{"formula": "Ba3ZrO5 (barium zirconium oxide)", "sg": "#12", "xc": "ML-hybrid DFT (HSE06)", "estimated band gap [eV]": 4.27}